tetragonal Ag2 Pd5 Sn1 (I4/mmm, No. 139) by ML-r²SCAN → interband part of Im ε(ω) at a photon energy of 1.25 eV 40.2
Na2HgGeTe4 (I-4), Sr on Na's site, in the growth that favours it most by ML-r2SCAN+rVV10 with HSE06 band edges (remark: further charges may be stable) → formation energy at the VBM for charge state -1 2.69 eV
orthorhombic Be2 Se3 Zn1 (Cmc21, No. 36) by ML-DD-r2SCANH with spin-orbit coupling → DD-r²SCANH direct–fundamental gap difference Eg,dir − Eg 0.048 eV
Pnnm OsSb2(110) on 4H SiC(10-10) by ML-r2SCAN+rVV10 → interface dipole -0.48 eV
monoclinic In1 Se4 V1 (C2/c, No. 15) by ML-HSE → predicted smallest same-k valence-to-conduction gap with SOC 1.27 eV
rhombohedral Co1 Ge1 In2 O6 (R3, No. 146) by ML-r2SCAN+U → energy gain of the FM state over the most stable alternative spin configuration -1 meV per magnetic atom
Nb4NiSn (P4/mcc) by ML-r²SCAN → Drude plasma energy (maximum over directions) 2.82 eV
rhombohedral Ca3 Pt2 (R-3, No. 148) by ML-r2SCAN+rVV10 → volume 24.8 Å3/atom
orthorhombic Ca1 O4 Y2 (Pnma, No. 62) by ML-r2SCAN and r2SCAN+rVV10 → optical index n 1.98
GaAs0.5P0.5/GaAs0.375P0.625 on GaAs(001) by ML-HSE06+SOC → predicted Eg(first layer) 1.71 eV
monoclinic Ge23 Mn1 O48 (C2, No. 5) by ML-r²SCAN → F_vib including zero-point energy at 200 K 71.4 meV atom⁻¹
monoclinic Ca5 Cl3 F3 O4 Si1 (C2/c, No. 15) by ML-r²SCAN → sound velocity vT (shear mode) 3.16 km/s